Nb on the Si site in BaSi2O2N2 (space group Pbcn) was studied in ML-HSE (remark: further charges may be stable), where its (0/+1) charge transition level below the CBM equals 1.24 eV.

C on As's site in SiAs2 (space group Pbam) was studied in ML-DD-RSH-CAM (remark: further charges may be stable), where its (0/+1) charge transition level below the CBM equals 1.76 eV.

Sn on the In site in In2Sr2O5 (space group C2/m) was studied in ML-DD-RSH-CAM (remark: further charges may be stable), where its (0/+1) charge transition level below the CBM equals 0.26 eV.

Within ML-HSE, Gd on the Zn site in ZnSi3P2 (space group I-4m2) (remark: further charges may be stable; 4f levels left out) is found to have a (0/+1) charge transition level below the CBM of 0.05 eV.

Within ML-HSE, Al on the Mg site in ZnMgSeS (space group R3m) (remark: further charges may be stable) is found to have a (0/+1) charge transition level below the CBM of 0.03 eV.

Te on the Br site in Y3O4Br (space group Cmcm) was studied in ML-r2SCAN with HSE06 band edges (remark: further charges may be stable), where its (0/+1) charge transition level below the CBM equals 4.84 eV.

A Cd-on-Ag antisite defect in GaCd2AgS4 (space group I-42m) was studied in ML-r2SCAN+rVV10 with HSE06 band edges (remark: further charges may be stable), where its (0/+1) charge transition level below the CBM equals 0.02 eV.

F on the O site in zinc metastannate (space group R3c) was studied in ML-HSE (remark: further charges may be stable), where its (0/+1) charge transition level below the CBM equals 0.00 eV.

Hf on Ge's site in Zn2Ge2As3P (space group C2) was studied in ML-HSE (remark: further charges may be stable), where its (0/+1) charge transition level below the CBM equals 1.51 eV.

Within ML-HSE, Cr on the Zn site in Zn2OS (space group I-42d) (remark: further charges may be stable) is found to have a (0/+1) charge transition level below the CBM of 1.00 eV.

Within ML-HSE, F on the Se site in CdHgSeS (space group R3m) (remark: further charges may be stable) is found to have a (0/+1) charge transition level below the CBM of 0.00 eV.

Within ML-DD-RSH-CAM, Cl on O's site in PaO2 (space group I41/a) (remark: further charges may be stable) is found to have a (0/+1) charge transition level below the CBM of 0.77 eV.